Values estimated by a neural network for materials that may not exist (not calculations)

When CaSc3Au4 in R-3m is calculated with ML-r2SCAN, the Drude plasma energy ħΩ_p is 4.40 eV. When Hf4Ta2BiTe3S6 in P-6m2 is calculated with ML-r2SCAN, the Drude plasma energy ħΩ_p is 2.28 eV. We ran ML-r²SCAN+rVV10 on Pt5AgY3 in P6_3/mcm and found that its Drude plasma energy ħΩ_p is 3.65 eV. We ran ML-r2SCAN on ScCu2Si in Cmcm and found that its Drude plasma energy ħΩ_p is 4.22 eV. We ran ML-r2SCAN on TaPtAl in I4mm and found that its Drude plasma energy ħΩ_p is 4.16 eV. When LaRhZn in Cmc2_1 is calculated with ML-r2SCAN, the Drude plasma energy ħΩ_p is 3.08 eV. When Pt5Al in Cmmm is calculated with ML-r2SCAN, the Drude plasma energy ħΩ_p is 4.73 eV. When Y3Cu2Ga in P4/mmm is calculated with ML-r2SCAN, the Drude plasma energy ħΩ_p is 3.94 eV. We ran ML-r2SCAN on Mg4RhPd in F-43m and found that its r2SCAN plasma frequency is 3.92 eV. We ran ML-r2SCAN on SiPd3B in Pm-3m and found that its Drude plasma energy ħΩ_p is 4.94 eV. We ran ML-r2SCAN on ScPd2Zn in Fm-3m and found that its Drude plasma energy ħΩ_p is 6.32 eV. We ran ML-r2SCAN on Ta2VIr24Rh6 in P6_3/mmc and found that its Drude plasma energy ħΩ_p is 4.69 eV. When Ni2CoGe in I4/mmm is calculated with ML-r2SCAN, the Drude plasma energy ħΩ_p is 4.52 eV. We ran ML-r2SCAN on LaMg11 in I41/amd and found that its Drude plasma energy ħΩ_p is 3.07 eV. When Ca2TaAs3 in Cmcm is calculated with ML-r²SCAN+rVV10, the Drude plasma energy ħΩ_p is 2.46 eV. When Ca6PdSi2 in P-62m is calculated with ML-r2SCAN, the Drude plasma energy ħΩ_p is 1.90 eV. When Y13C66 in P-1 is calculated with ML-r2SCAN, the Drude plasma energy ħΩ_p is 3.49 eV. We ran ML-r2SCAN on Ni12Pt3Al in P4/mmm and found that its Drude plasma energy ħΩ_p is 4.96 eV. When ScMg5Pt6 in Cmmm is calculated with ML-r2SCAN, the Drude plasma energy ħΩ_p is 5.96 eV. We ran ML-r²SCAN+rVV10 on CaSbAs in Cmcm and found that its Drude plasma energy ħΩ_p is 5.32 eV. When Sc7ZrB16 in P6/mmm is calculated with ML-r2SCAN, the Drude plasma energy ħΩ_p is 4.50 eV. We ran ML-r2SCAN on Ba8SrGa2 in C2/m and found that its Drude plasma energy ħΩ_p is 1.19 eV. We ran ML-r²SCAN+rVV10 on LaHf4Se8 in R-3m and found that its Drude plasma energy ħΩ_p is 3.30 eV. We ran ML-r2SCAN on Ba6Au3Sn in P2_1/m and found that its Drude plasma energy ħΩ_p is 1.35 eV.